Estimated by a model fitted to DFT

ML-estimated r2SCAN run on InP [F-43m], migration of interstitial W, zinc-blende, charge +3 finished: migration barrier = 1.61 eV
ML-estimated r2SCAN run on ZrO2 [P21/c], interstitial Te diffusion, monoclinic, charge +4 finished: migration barrier = 2.47 eV
ML-HSE06 run on polar orthorhombic HfO2, nearest-neighbor pair of a C interstitial and Ta in place of one Hf atom (remark: shallow levels aren't counted) finished: +5/+3 level relative to the VBM = 2.9 eV
ML-estimated r2SCAN run on zinc-blende ZnSe, Si_Zn-V_Zn pair with charge 0 finished: migration energy = 1.94 eV
ML-HSE06 run on monoclinic Ga2O3, extra, interstitial Co atom paired with an O_i interstitial (remark: shallow levels aren't counted) finished: (0/-1) level measured from the valence band maximum = 3.33 eV
ML-estimated HSE06 run on low quartz (SiO2), Sn atom occupying a Si site beside Re in place of one Si atom finished: stabilization energy of the pair in Re_Si(+1) + Sn_Si(0) → Re_Si–Sn_Si(+1) = 0.17 eV
ML-predicted HSE06 run on cubic BAs, In_B-V_B pair finished: equilibrium binding energy at mid-gap = 0.87 eV
ML-predicted HSE06 run on wurtzite GaN [P63mc], Mg_Ga substitutional defect adjacent to P occupying one Ga site finished: binding energy (positive if they attract) (between neutral defects) = 3.77 eV